Predictions of a model fitted to DFT for known or invented materials (not simulated directly):

ML-r²SCAN gives the (1 0 0) surface plane of Li2O4SiSr in No. 40 an ionization potential of 4.9 eV. ML-r²SCAN gives the (10-13) surface plane of F6PtRb2 in No. 164 an ionization potential of 7.2 eV. ML-r²SCAN predicts that the (010) surface of Mg4SiAg8Ge3Te8S8 in Fmm2 has an ionization potential of 5.5 eV. ML-r2SCAN+D4 predicts that the (0001) surface plane of Cl2Zr in No. 194 has an ionization potential of 4.1 eV. ML-r²SCAN predicts that the (3 3 -1) surface plane of GeO2 in No. 9 has an ionization potential of 8.1 eV. ML-r2SCAN+U predicts that the (0001) surface plane of MgNiO9Ti3Zn in No. 143 has an ionization potential of 6.3 eV. ML-r2SCAN+rVV10 gives the (1 0 0) surface plane of Be7HgMg2Te10 in No. 119 an ionization potential of 5.5 eV. ML-r2SCAN+rVV10 predicts that the (10-10) surface plane of MgTe in No. 186 has an ionization potential of 6.1 eV. ML-r²SCAN predicts that the (1 0 0) surface plane of O24Tm3Y13 in No. 1 (remark: 4f levels left out) has an ionization potential of 4.8 eV. ML-r2SCAN+rVV10 gives the (210) surface of Mg4HgTe5 in I-4 an ionization potential of 5.9 eV. ML-r²SCAN gives the (10-11) surface of Cs3TlI4 in R-3m an ionization potential of 5.3 eV. ML-r²SCAN predicts that the (0 0 1) surface plane of Au2Ca3O4 in No. 12 has an ionization potential of 5.2 eV. ML-r²SCAN gives the (0 1 1) surface plane of GeNbO6Sc in No. 2 an ionization potential of 7.7 eV. ML-r²SCAN gives the (011) surface of La2O2(CN2) in Immm an ionization potential of 5.3 eV. ML-GGA-PBEsol predicts that the (201) surface of TaTeN in P4212 has an ionization potential of 5.0 eV. ML-r²SCAN predicts that the (0 0 1) surface plane of K3Na12O16RbSi4 in No. 87 has an ionization potential of 3.5 eV. ML-r2SCAN+rVV10 gives the (1 0 0) surface plane of NdPSe in No. 62 (remark: 4f levels left out) an ionization potential of 4.4 eV. ML-r2SCAN+rVV10 predicts that the (11-20) surface plane of CaI3Rb in No. 194 has an ionization potential of 6.2 eV. ML-r2SCAN+rVV10 predicts that the (02-21) surface plane of Cl18ScTa6 in No. 148 has an ionization potential of 5.3 eV. ML-r2SCAN+rVV10 gives the (0 1 0) surface plane of HfPt3S8 in No. 8 an ionization potential of 5.8 eV. ML-r2SCAN+U gives the (0 1 0) surface plane of CuLiO2 in No. 63 an ionization potential of 6.2 eV. ML-r²SCAN predicts that the (1 1 -1) surface plane of BiPSe4 in No. 15 has an ionization potential of 5.7 eV. ML-r²SCAN gives the (201) surface of SrPd2S4 in P21/m an ionization potential of 4.9 eV. ML-r²SCAN predicts that the (0 1 0) surface plane of Cu3Mg2O6Ta in No. 12 has an ionization potential of 4.3 eV.